Estimates for ideal, clean interfaces

film of Ru<sub>5</sub>Si<sub>3</sub>(110) on InGaP<sub>2</sub>(100) [zincblende (110)] | surrogate r2SCAN+rVV10 (remark: this method failed a lab check: work of separation) | interfacial work of separation 2.9 J/m2
P213 PdGa(100) on Fd-3m C(100) | surrogate r2SCAN+rVV10 (remark: this method failed a lab check: work of separation) | interfacial work of separation 2.6 J/m2